# Approximate values from a learned model for known or invented materials (not calculations)

| Formula | Space group | Method | Estimated direct gap Eg^dir [eV] |
|---|---|---|---|
| Ru2Bi8S15 | C2/c | ML-r2SCAN | 0.47 |
| SWO₄ | P2₁ | ML-r2SCAN+rVV10 | 1.30 |
| CaLuCuS₃ | Cmcm | ML-HSE06 | 2.51 |
| MgAsP₄Ru | P1̄ | ML-r2SCAN | 0.84 |
| NaSeOF₃ | Pm3̄m | ML-r2SCAN | 5.03 |
| Cs₅KH₆ | C2/m | ML-HSE06 | 3.31 |
| C₇H₆N₄SnS₂ | P23 | ML-HSE06 | 4.25 |
| Ga₂V₂H₂IBr | P3m1 | ML-HSEsol | 1.23 |